Machine-learning estimates for real and hypothetical materials (not first-principles results)

Within ML-r2SCAN+rVV10, TiZn2Sb2 (space group P-3m1) is found to have a reflectance at 550 nm of 49.0 %. Within ML-DFT (r2SCAN), N8Sc7Sn4Th3 (space group P-42_1m) is found to have a reflectance at 550 nm of 37.5 %. AuZn5 (space group C2/m) was studied in ML-DFT (r2SCAN), where its reflectance at 550 nm equals 77.0 %. Within ML-DFT (r2SCAN), Cu3Al4Ge2 (space group P-62m) is found to have a reflectance at 550 nm of 69.3 %. Within ML-DFT (r2SCAN), Y3Cu5 (space group P-62m) is found to have a reflectance at 550 nm of 54.6 %. Within ML-DFT (r2SCAN), MoScW4 (space group F-43m) is found to have a reflectance at 550 nm of 60.5 %. CoMg2Zr3 (space group P4/mmm) was studied in ML-DFT (r2SCAN), where its reflectance at 550 nm equals 55.3 %. OsTm2Zr6 (space group Pbam) was studied in ML-DFT (r2SCAN), where its reflectance at 550 nm equals 54.0 %. Within ML-DFT (r2SCAN), AlNThY2 (space group P4/mmm) is found to have a reflectance at 550 nm of 56.8 %. NMn7 (space group Fm-3m) was studied in ML-DFT (r2SCAN), where its reflectance at 550 nm equals 44.1 %. CaLa6Co3 (space group P6/mmm) was studied in ML-DFT (r2SCAN), where its reflectance at 550 nm equals 56.9 %. CrFPt4TaV (space group P222_1) was studied in ML-DFT (r2SCAN), where its reflectance at 550 nm equals 52.3 %. Within ML-DFT (r2SCAN), SrMnSn (space group P63/mmc) is found to have a reflectance at 550 nm of 48.4 %. Hf2Al (space group Fd-3m) was studied in ML-DFT (r2SCAN), where its reflectance at 550 nm equals 53.5 %. Al2Au2Zr (space group I222) was studied in ML-DFT (r2SCAN), where its reflectance at 550 nm equals 50.1 %. Within ML-DFT (r2SCAN), ordered Ba0.75Ca0.25Mg3Nb5 (space group C2/m) is found to have a reflectance at 550 nm of 57.2 %. Within ML-DFT (r2SCAN), SrNiAl (space group P4/nmm) is found to have a reflectance at 550 nm of 55.2 %. IrRhTa4 (space group I422) was studied in ML-DFT (r2SCAN), where its reflectance at 550 nm equals 56.6 %. Within ML-DFT (r2SCAN), Fe6Ge7Hf3Ta5 (space group R3m) is found to have a reflectance at 550 nm of 50.3 %. Within ML-DFT (r2SCAN), GeIn2Ru5 (space group Pbam) is found to have a reflectance at 550 nm of 59.0 %. CaGe2Pd5 (space group Immm) was studied in ML-DFT (r2SCAN), where its reflectance at 550 nm equals 57.6 %. Within ML-DFT (r2SCAN), CPdSc2 (space group Cmcm) is found to have a reflectance at 550 nm of 51.9 %. Within ML-DFT (r2SCAN), Ag6CuHfNi2Sc3Zr3 (space group P3m1) is found to have a reflectance at 550 nm of 50.0 %. Within ML-r2SCAN+rVV10, AsGeSbSr2 (space group P2_1/m) is found to have a reflectance at 550 nm of 35.0 %.